Estimated by a model fitted to DFT

crystal  functional  remark  result
RbF(100) covered by YIr$_{2}$(100)  surrogate r2SCAN+rVV10  this method failed a lab check: work of separation  separation work 0.82 J m-2
TiAl(101) on La-ended La2SiO5(010) (X1 oxyorthosilicate structure)  surrogate r2SCAN+rVV10  this method failed a lab check: a work of adhesion's change between two substrates  ideal work of separation (W$_{sep}$) 1.46 J m-2
fcc Co(111) covered by TiW(110) [bcc (110)]  surrogate r2SCAN+rVV10  -  separation work 5.28 J m-2
MgSiN$_{2}$(100) covered by ScAlN$_{2}$(110) [wurtzite (10-10)]  surrogate r2SCAN+rVV10  -  separation work 4.09 J m-2
Fddd SrN6(001) on Cmcm BaPdS2(110)  surrogate r2SCAN+rVV10  -  separation work 0.4 J m-2
Cmce CoGe2(110) on F-43m InAs(110)  surrogate r2SCAN+rVV10  this method failed a lab check: work of separation  separation work 1.48 J m-2
LaBi(100) covered by Sn(101)  surrogate r2SCAN+rVV10  -  separation work 1 J m-2
Pm(0001) covered by NbAs$_{2}$(20$\bar{1}$)  surrogate r2SCAN+rVV10  -  separation work 2.91 J m-2
triclinic HfZrO$_{4}$(001) [baddeleyite (001)] covered by Sb$_{2}$S$_{3}$(100)  surrogate r2SCAN+rVV10  -  separation work 0.45 J m-2
Ca(001)/Ta$_{2}$C(0001)  surrogate r2SCAN+rVV10  this method has passed no lab check, and failed one on pairs that react  ideal work of separation (W$_{sep}$) 2.14 J m-2
V$_{3}$B$_{4}$(001) covered by cubic NbN(100)  surrogate r2SCAN+rVV10  -  separation work 5.93 J m-2
Pnnm CuSe2(101) on P-6m2 NbN(10-10)  surrogate r2SCAN+rVV10  -  separation work 0.44 J m-2
I-42d CuGaSe2(101) on P-3m1 SnSe2(0001)  surrogate r2SCAN+rVV10  -  separation work 0.27 J m-2
F-43m NiMnSb(110) on C2/m AlWO4(20-1)  surrogate r2SCAN+rVV10  this method failed a lab check: work of separation  separation work 1.22 J m-2
Pm-3m MgAg(100) on I4/mcm Co2B(101)  surrogate r2SCAN+rVV10  -  separation work 3 J m-2
Ti$_{5}$Al$_{2}$C$_{3}$(0001) covered by Th(100)  surrogate r2SCAN+rVV10  -  separation work 2.82 J m-2
Gd$_{3}$GaO$_{6}$(110) covered by HfSe$_{3}$(001)  surrogate r2SCAN+rVV10  -  separation work 0.58 J m-2
Os(0001) covered by ZrSi(111)  surrogate r2SCAN+rVV10  -  separation work 4.14 J m-2
cubic GeTe(111) covered by La$_{2}$BiO$_{2}$(101)  surrogate r2SCAN+rVV10  this method failed a lab check: work of separation  separation work 1.11 J m-2
TbNiSb(110) covered by SiGe(110)  surrogate r2SCAN+rVV10  -  separation work 1.95 J m-2
P63/mmc Hf(10-10) on P-3m1 SnSe2(0001)  surrogate r2SCAN+rVV10  this method failed a lab check: work of separation  separation work 3.57 J m-2
TbN(100) covered by YZn(100)  surrogate r2SCAN+rVV10  this method failed a lab check: work of separation  separation work 2.63 J m-2
Sb$_{2}$S$_{3}$(100) covered by SrTiO$_{3}$(110)  surrogate r2SCAN+rVV10  -  separation work 0.54 J m-2
Cu$_{2}$SnTe$_{3}$(121) covered by Zr(10$\bar{1}$1)  surrogate r2SCAN+rVV10  -  separation work 2.64 J m-2
ScAlN$_{2}$(100) [wurtzite (11-20)] covered by TbZn(110)  surrogate r2SCAN+rVV10  this method failed a lab check: work of separation  separation work 1.87 J m-2
Pt(111)/Y$_{2}$Si$_{2}$O$_{7}$(111)  surrogate r2SCAN+rVV10  this method failed a lab check: a work of adhesion's change between two substrates  ideal work of separation (W$_{sep}$) 0.95 J m-2
Cu$_{2}$CdSiS$_{4}$(010) covered by ScB$_{2}$(10$\bar{1}$1)  surrogate r2SCAN+rVV10  this method failed a lab check: work of separation  separation work 1.44 J m-2
Mg(0001)/baddeleyite-structured HfO$_{2}$(111)  surrogate r2SCAN+rVV10  this method failed a lab check: a work of adhesion's change between two substrates  ideal work of separation (W$_{sep}$) 0.84 J m-2
Ir$_{3}$Ge$_{7}$(100) covered by Gd$_{2}$BiO$_{2}$(001)  surrogate r2SCAN+rVV10  -  separation work 2.69 J m-2
Fm-3m LaTe(100) on R-3m CuGaO2(01-12)  surrogate r2SCAN+rVV10  this method failed a lab check: work of separation  separation work 1.01 J m-2
Bi(0001) covered by Hf$_{5}$Si$_{3}$(0001)  surrogate r2SCAN+rVV10  -  separation work 2.04 J m-2
ScGe(010) covered by MgAu(111)  surrogate r2SCAN+rVV10  -  separation work 1.97 J m-2